ML estimates (not first-principles results):

Mn9Al3V2Fe8 (space group Pm-3n) was studied in ML-r²SCAN (remark: without LO-TO splitting), where its highest zone-center phonon frequency equals 363 cm-1.